ML estimates (not calculations)

* CsLaS2 (R-3m): ML-r2SCAN+rVV10 and r2SCAN electron-polaron binding energy Eb 75 meV